Estimated by a model fitted to DFT

{"compound": "trigonal Sb₂Te (0001)/hexagonal YGa₂ (0001) interface", "method": "ML-r²SCAN+rVV10", "work of separation (WoS) [J m⁻²]": 2.24}
{"compound": "chalcopyrite CaGeN₂ (001)/kesterite Cu₂ZnSnS₄ (100) interface", "method": "ML-r²SCAN+rVV10", "work of separation (WoS) [J m⁻²]": 1.57}
{"compound": "I4/mmm Cs2HgO2(110) on C2/m Y2Si2O7(110)", "method": "ML-r²SCAN+rVV10", "work of separation (WoS) [J m⁻²]": 0.95}
{"compound": "trigonal Sb₂Te (0001)/orthorhombic GaO₂H (100) interface", "method": "ML-r²SCAN+rVV10", "remark": "this method failed a lab check: work of separation", "work of separation (WoS) [J m⁻²]": 0.24}
{"compound": "Fm-3m Co2MnGa(100) on Fm-3m Au(100)", "method": "ML-r²SCAN+rVV10", "work of separation (WoS) [J m⁻²]": 3.8}
{"compound": "P-3m1 MgBe2N2(10-11) on P-3m1 CaCd2As2(10-11)", "method": "ML-r²SCAN+rVV10", "work of separation (WoS) [J m⁻²]": 0.4}
{"compound": "fcc Ni (111)/orthorhombic Ba₂ZnAs₂ (010) interface", "method": "ML-r²SCAN+rVV10", "remark": "this method failed a lab check: work of separation", "work of separation (WoS) [J m⁻²]": 1.42}
{"compound": "Cmc21 WP2(010) on P21/m Nb2Se3(10-1)", "method": "ML-r²SCAN+rVV10", "work of separation (WoS) [J m⁻²]": 0.51}
{"compound": "A15 Nb₃Te (110)/cubic InSb (110) interface", "method": "ML-r²SCAN+rVV10", "remark": "this method failed a lab check: work of separation", "work of separation (WoS) [J m⁻²]": 2.87}
{"compound": "cubic Rb₂Se (110)/cubic InSb (110) interface", "method": "ML-r²SCAN+rVV10", "work of separation (WoS) [J m⁻²]": 0.46}
{"compound": "R-3m NaLuS2(10-14) on F-43m GaAs(100)", "method": "ML-r²SCAN+rVV10", "work of separation (WoS) [J m⁻²]": 0.85}
{"compound": "P4/nmm LaOCl(001) on R-3m Ca2AsI(10-14)", "method": "ML-r²SCAN+rVV10", "work of separation (WoS) [J m⁻²]": 0.27}
{"compound": "cubic In₂O₃ (110)/orthorhombic Si₂CN₄ (100) interface", "method": "ML-r²SCAN+rVV10", "work of separation (WoS) [J m⁻²]": 1.55}
{"compound": "trigonal Li₂CeN₂ (0001)/cubic Cs₂PtCl₆ (111) interface", "method": "ML-r²SCAN+rVV10", "work of separation (WoS) [J m⁻²]": 0.74}
{"compound": "Mg(0001) on YAlO3(100) (orthorhombic perovskite structure)", "method": "ML-r²SCAN+rVV10", "remark": "this method failed a lab check: a work of adhesion's change between two substrates", "interfacial cleavage energy [J m⁻²]": 1.04}
{"compound": "Ti (0001)/B-terminated W₂B (001) (CuAl2 type) interface", "method": "ML-r²SCAN+rVV10", "remark": "this method has passed no lab check, and failed one on pairs that react", "interfacial cleavage energy [J m⁻²]": 5.71}
{"compound": "P6/mmm LaZn5(0001) on Pnma Cr3C2(001)", "method": "ML-r²SCAN+rVV10", "work of separation (WoS) [J m⁻²]": 3.24}
{"compound": "cubic CsCl (100)/tetragonal BaWO₄ (001) interface", "method": "ML-r²SCAN+rVV10", "work of separation (WoS) [J m⁻²]": 0.51}
{"compound": "orthorhombic RuSb₂ (010)/cubic C (111) interface", "method": "ML-r²SCAN+rVV10", "work of separation (WoS) [J m⁻²]": 3.25}
{"compound": "cubic GaSb (100)/cubic ScPtSb (100) interface", "method": "ML-r²SCAN+rVV10", "work of separation (WoS) [J m⁻²]": 1.97}
{"compound": "rock-salt NdTe (100)/tetragonal YSi₂ (001) interface", "method": "ML-r²SCAN+rVV10", "work of separation (WoS) [J m⁻²]": 1.23}
{"compound": "cubic BaNbO₃ (100)/monoclinic HfTe₃ (001) interface", "method": "ML-r²SCAN+rVV10", "work of separation (WoS) [J m⁻²]": 1.3}
{"compound": "Cmcm ScGe(010) on Pnma Ru2Si(010)", "method": "ML-r²SCAN+rVV10", "work of separation (WoS) [J m⁻²]": 3.09}
{"compound": "fcc Rh (110)/D0a TaNi₃ (100) interface", "method": "ML-r²SCAN+rVV10", "work of separation (WoS) [J m⁻²]": 4.88}